A fitted model's guesses for possibly hypothetical materials (not calculations)

1. monolayer PdS2 contacted by AuAl2(111): ML-r2SCAN+rVV10 with HSE06 band edges (remark: this method failed a lab check) n-type barrier height 0.7 eV
2. Zr3Cu4Si2 contact on Ge(100): ML-r2SCAN with HSE06 band edges (remark: this method failed a lab check) n-type barrier height 0.5 eV